a-Zr-Hf-Ti-O (cation ratio Zr:Hf:Ti = 55:23:22) / ML-r2SCAN+rVV10 (remark: a learned potential made the glass) / ΔE_form: -3.6 eV/atom
amorphous tungsten tantalum oxide (Ta/(W+Ta) = 0.32) / ML-r2SCAN+rVV10 (remark: a learned potential made the glass) / ΔE_form: -2.4 eV/atom
a-SiZrON (20.1 at.% Si, 14.5 at.% Zr, 57.5 at.% O and 7.8 at.% N) / ML-r2SCAN+rVV10 (remark: a learned potential made the glass) / ΔE_form: -3.0 eV/atom
a-Fe-P-Nb-Zr (15 at.% P, 11 at.% Nb and 9 at.% Zr, balance Fe) / ML-r²SCAN (remark: a learned potential made the glass) / ΔE_form: -0.2 eV/atom
a-HfSiON (32.7 at.% Hf, 8.7 at.% Si, 10 at.% O and 48.6 at.% N) / ML-r2SCAN+rVV10 (remark: a learned potential made the glass) / ΔE_form: -1.9 eV/atom
amorphous germanium boron oxide (B/(Ge+B) = 0.28) / ML-r2SCAN+rVV10 (remark: a learned potential made the glass) / ΔE_form: -1.9 eV/atom
a-Se-Sb-Mg-Te (37 at.% Sb, 10 at.% Mg and 10 at.% Te, balance Se) / ML-r2SCAN+rVV10 (remark: a learned potential made the glass) / ΔE_form: -0.3 eV/atom
a-Se-As-Sb-Ge (28 at.% As, 18 at.% Sb and 8 at.% Ge, balance Se) / ML-r2SCAN+rVV10 (remark: a learned potential made the glass) / ΔE_form: -0.1 eV/atom
a-Fe-B-Ga (21 at.% B and 20 at.% Ga, balance Fe) / ML-r²SCAN (remark: a learned potential made the glass) / ΔE_form: 0.0 eV/atom
amorphous B at 2.554 g/cm³ / ML-r2SCAN+rVV10 (remark: a learned potential made the glass) / ΔE_form: 0.2 eV/atom
a-Si-Se-As (36 at.% Se and 14 at.% As, balance Si) / ML-r2SCAN+rVV10 (remark: a learned potential made the glass) / ΔE_form: -0.1 eV/atom
amorphous tantalum silicon lanthanum oxide (Ta0.85Si0.08La0.07O2.39) / ML-r2SCAN+rVV10 (remark: a learned potential made the glass) / ΔE_form: -3.1 eV/atom
amorphous Si91Zr9 oxynitride with 55% N / ML-r2SCAN+rVV10 (remark: a learned potential made the glass) / ΔE_form: -1.9 eV/atom
a-ITZO (Sn:In:Zn = 53:25:22) / ML-r2SCAN+rVV10 (remark: a learned potential made the glass) / ΔE_form: -1.7 eV/atom
a-SrSe4 / ML-r2SCAN+rVV10 (remark: a learned potential made the glass) / ΔE_form: -0.5 eV/atom
amorphous Zn43As34Si23 oxide / ML-r2SCAN+rVV10 (remark: a learned potential made the glass) / ΔE_form: -2.0 eV/atom